Surrogate-model predictions

## diamond, nearest-neighbor pair of Pd substituting for C and B replacing a C atom
surrogate HSE06 results
pair binding energy at total charge -2: -1.05 eV

## 4H-SiC, nearest-neighbor pair of Be replacing a Si atom and substitutional Au on the Si sublattice
ML-estimated HSE06 results
energy lowering upon pairing, Au_Si(-1) + Be_Si(-1) → Au_Si–Be_Si(-2): 0.23 eV

## rutile TiO2, nearest-neighbor pair of a vacant Ti site and Si in place of one Ti atom
ML-HSE06 results
binding energy (positive if they attract) (Si_Ti(0) + v_Ti(0) → Si_Ti–v_Ti(0)): 0.31 eV

## bulk 2H-WSe2, nearest-neighbor pair of interstitial chlorine and an Al_W substitution
ML-HSE06 results
binding energy for all-neutral constituents: 2.07 eV

## diamond-cubic Ge, oxygen interstitial beside an oxygen atom at an interstitial site
ML-predicted HSE06 results
binding energy for E_F pinned at the valence band's top: 0.6 eV

## fluorite CeO2, N in place of one O atom paired with a H_i interstitial
surrogate HSE06 results
binding energy (positive if they attract) (between neutral defects): 2.63 eV

## cubic GaAs, La on Ga's site next to Na on Ga's site
ML-predicted HSE06 results
neutral binding energy: 0.29 eV

## β-Ga2O3, Mg_Ga substitutional defect in the first coordination shell of Sc substituting for Ga
ML-predicted HSE06 results
binding energy (positive if they attract) (Mg_Ga(0) + Sc_Ga(0) → Mg_Ga–Sc_Ga(0)): 0.06 eV

## silicon, Ni_i defect and an extra N atom between lattice sites on neighbouring sites
ML-HSE06 results
binding energy (positive if they attract) (Fermi level at mid-gap): 0.76 eV

## wurtzite AlN (P63mc), Y on Al's site next to interstitial vanadium (V, which isn't a vacancy)
ML-DFT-HSE06 results
pairing energy (positive if bound) for Y$_{Al}$ (q = 0) + vanadium$_{i}$ (q = -1) ⇌ (Y$_{Al}$–vanadium$_{i}$) (q = -1): 0.79 eV

## rhombohedral LaAlO3, Cr_i defect paired with the N_i defect at nearest-neighbour distance
ML-estimated HSE06 results
charge-conserving binding energy for Cr_i(+1) + N_i(0) → Cr_i–N_i(+1): 1.34 eV

## hexagonal La2O3, O vacancy beside a P_O substitution
ML-HSE06 results
binding energy of the neutral pair: 1.97 eV

## bixbyite Sc2O3, Be at an interstitial site adjacent to the Si_Sc substitutional defect
ML-HSE06 results
binding energy of the pair in charge state +3: 0.34 eV

## wurtzite BeO, Ge_Be-Ni_i complex
estimated HSE06 results
pair binding energy (Ge_Be(+2) + Ni_i(+2) → Ge_Be–Ni_i(+4)): -3.24 eV

## periclase (MgO), Li on the Mg site beside Cl at an O site
ML-estimated HSE06 results
neutral complex dissociation energy: 7.17 eV

## tetragonal SrTiO3, Ge substituting for Ti paired with the Ti-on-Sr substitution at nearest-neighbour distance
ML-HSE06 results
fixed-charge binding energy for Ge_Ti(0) + Ti_Sr(+2) → Ge_Ti–Ti_Sr(+2): 0.02 eV

## cubic BN, complex of W substituting for B and Ba on the B sublattice at nearest-neighbour separation
ML-estimated HSE06 results
equilibrium binding energy at mid-gap: 1.57 eV

## quartz-type GeO2, S in place of one O atom next to a missing O atom
ML-HSE06 results
neutral-state association energy: 0.4 eV

## zinc-blende GaP, Be_Ga-Y_Ga pair
ML-estimated HSE06 results
binding energy with pair and constituents neutral: 0.15 eV

## α-quartz SiO2, Ge_Si-P_Si complex
ML-predicted HSE06 results
binding energy of the pair in charge state +1: 0.09 eV

## β-Si3N4 (P63/m), La replacing a Si atom paired with Mg at a Si site
ML-estimated HSE06 results
binding energy (attraction positive) for La_Si(0) + Mg_Si(0) → La_Si–Mg_Si(0): 1.59 eV

## zinc-blende GaSb, Hf_Ga-V_Sb pair
ML-estimated HSE06 results
binding energy associated with Hf_Ga(+1) + v_Sb(+1) → Hf_Ga–v_Sb(+2): 0.24 eV

## zircon-type ZrSiO4, Sr on Si's site next to a vacancy of Zr
ML-HSE06 results
binding energy (positive if they attract) (Sr_Si(0) + v_Zr(-2) → Sr_Si–v_Zr(-2)): 3.3 eV

## polar orthorhombic HfO2, nearest-neighbor pair of a Co_i interstitial and Y at a Hf site
surrogate HSE06 results
reaction energy gain for Y_Hf(-1) + Co_i(-2) → Y_Hf–Co_i(-3): 0.09 eV